Within ML-DFT-r2SCAN, SiO2/HfO2 (amorphous, oxide dipole layer with Lu/Mo = 50/50) (remark: a learned potential made the glass; this method failed a lab check; the HfO2 is largely crystalline) is found to have a shift in threshold voltage of -0.119 V.
amorphous SiO2/HfO2 with an oxide layer of 75% Pa and 25% Gd was studied in ML-DFT-r2SCAN (remark: a learned potential made the glass; this method failed a lab check; the HfO2 is largely crystalline), where its shift in threshold voltage equals -0.191 V.
Within ML-DFT-r2SCAN, SiO2/HfO2 (amorphous, oxide dipole layer with Ce/Ta = 75/25) (remark: a learned potential made the glass; this method failed a lab check; the HfO2 is largely crystalline) is found to have a shift in threshold voltage of -0.473 V.
amorphous SiO2/HfO2 with an oxide layer of 75% Cs and 25% P was studied in ML-DFT-r2SCAN (remark: a learned potential made the glass; this method failed a lab check; the HfO2 is largely crystalline), where its shift in threshold voltage equals -1.812 V.
SiO2/HfO2 (amorphous, oxide dipole layer with Yb/Mo = 75/25) was studied in ML-DFT-r2SCAN (remark: a learned potential made the glass; this method failed a lab check; the HfO2 is largely crystalline), where its shift in threshold voltage equals -0.145 V.
SiO2/HfO2 (amorphous, oxide dipole layer with Nd/Tc = 75/25) was studied in ML-DFT-r2SCAN (remark: a learned potential made the glass; this method failed a lab check; the HfO2 is largely crystalline), where its shift in threshold voltage equals -0.467 V.
Within ML-DFT-r2SCAN, amorphous SiO2/HfO2 with a dipole layer of Rb oxide (10.9×10¹⁴ cations/cm²) (remark: a learned potential made the glass; this method failed a lab check; the HfO2 is largely crystalline) is found to have a shift in threshold voltage of -2.192 V.
SiO2/HfO2 (amorphous, oxide dipole layer with Al/Na = 50/50) was studied in ML-DFT-r2SCAN (remark: a learned potential made the glass; this method failed a lab check; the HfO2 is largely crystalline), where its shift in threshold voltage equals -0.846 V.
SiO2/HfO2 (amorphous, oxide dipole layer with Ga/Tm = 50/50) was studied in ML-DFT-r2SCAN (remark: a learned potential made the glass; this method failed a lab check; the HfO2 is largely crystalline), where its shift in threshold voltage equals -0.078 V.
amorphous SiO2/HfO2 with an oxide layer of 75% Sn and 25% In was studied in ML-DFT-r2SCAN (remark: a learned potential made the glass; this method failed a lab check; the HfO2 is largely crystalline), where its shift in threshold voltage equals -0.043 V.
Within ML-DFT-r2SCAN, SiO2/HfO2 (amorphous, oxide dipole layer with La/Ti = 50/50) (remark: a learned potential made the glass; this method failed a lab check; the HfO2 is largely crystalline) is found to have a shift in threshold voltage of -0.355 V.
SiO2/HfO2 (amorphous, oxide dipole layer with Th/Nd = 75/25) was studied in ML-DFT-r2SCAN (remark: a learned potential made the glass; this method failed a lab check; the HfO2 is largely crystalline), where its shift in threshold voltage equals -0.428 V.